Estimates, from a fitted model

For each compound: ML-estimated static permittivity; ML-estimated fundamental gap [eV]
SmPrS3, 20.6 2.15
LiZnTaO₄, 14.8 4.31
Sr₂CaSO₆, 11.8 5.55
Ba₅Nb₂Ta₂Se₁₅, 29.8 0.97
EuAl₃B₄O₁₂, 9.9 3.33
triclinic Ho₂Te₂S₂O₁₃ [#2], 12.4 4.51
SmGa2O4, 12.9 4.35
KGa₃O₅, 8.9 4.55